Estimates for ideal, clean interfaces

| compound | method | remark | work of separation [J/m²] |
|---|---|---|---|
| I4/mcm Cr5B3(112) on I4/mcm Ta2Si(101) | surrogate r2SCAN+rVV10 | - | 5.02 |
| Li₃N(101̄0) covered by V₂MoO₈(010) | surrogate r2SCAN+rVV10 | - | 2.43 |
| PbI₂(0001) covered by fcc Co(100) | surrogate r2SCAN+rVV10 | this method failed a lab check: work of separation | 0.83 |
| Os(0001) on a Ta-terminated ε-Fe2N-type Ta₂N(101̄1) substrate | surrogate r2SCAN+rVV10 | this method has passed no lab check, and failed one on pairs that react | 5.55 |